Estimated by a model fitted to DFT

Crystal  Theory  Work of separation [J/m2]
film of Au(111) on HgPo(110)  surrogate r2SCAN+rVV10  1.4